Estimates, from a fitted model

# ML-estimated atomic volume Ω [Å³]; ML-estimated volume modulus [GPa]; ML-estimated highest phonon frequency [cm⁻¹]
YNaBaH2OF6 = 13.1 48.0 1500
LiSrBN2 = 13.5 71 1800
Rb4Ni3F12 = 15.0 44.0 510
Pd15Ge4 = 14.6 173 240
ReCe3O7 = 14.1 135 720
Ca2BrN = 20 63 430
Dy2Sr3P4S16 = 24 38.2 580
LaNa4O5 = 13.9 62 640
CeMgSe6Si2 = 25 42.1 510
InNaNd = 29 37.6 170
K3CaP5O15 = 14.9 37.0 1200
GaHoB14 = 8.4 203 1000
NaH2IO5 = 11.5 32.5 2200
Yb2.76Sm0.24PbO = 23 72 300
HoIr0.3Rh0.7Sn [P-62m] = 20 119 220
GaH5O2SeI3 = 21 12.7 2600
Bi4LaClO8 = 17.0 68 690
KNdPbWO6 = 15.1 87 840
Er4Cs9I18Br3 = 47 11.5 150
Rh3Ir2Eu2LiO12 = 11.5 183 710
FeErF5 = 13.6 83 590
ZnF2ON9H3 [P21/c] = 10.7 21.4 3300
CaSi3Ni = 16.4 99 380
Sb0.1Ta0.9Cu3Te4 = 26 35.9 220